Machine-learning estimates, not calculations

According to ML-predicted r2SCAN+rVV10, NiAl(110) (Pm-3m) deposited on Sn(101) (I41/amd) has an ideal work of separation (W_sep) of 1.8 J/m^2. According to ML-predicted r2SCAN+rVV10, NdHg(111) (Pm-3m) deposited on ScGe2(010) (Cmcm) has an ideal work of separation (W_sep) of 2.2 J/m^2.